Task: estimate the ML-r2SCAN result for the (2-1-13) surface of Ni6Nb2O9 (P-31c).
Answer: E_surf 1.06 J/m2